Estimates, from a fitted model

Columns: ML-estimated bulk modulus K [GPa]; ML-estimated rigidity modulus [gigapascals]; ML-estimated melting temperature T_m [K]; ML-estimated ΔH_f [eV/atom]
RbGaGe2H12 is 10.6, 7.4, 375, 0.04
cubic Mo₃P₇ [Im3̄m] is 201, 120, 1800, -0.50
YO₂C₂ is 93, 36, 1649, -1.90
Al₀.₄Sc₀.₆N is 200, 140, 2356, -1.90
NaEu2H3Cl2 is 28.1, 18, 976, -1.44
Be(AlH₄)₂ is 14.5, 12, 467, -0.03
orthorhombic Cr₂As₃ [Immm] is 102, 62, 1272, -0.28
Zr₂IrS is 165, 69, 2151, -1.30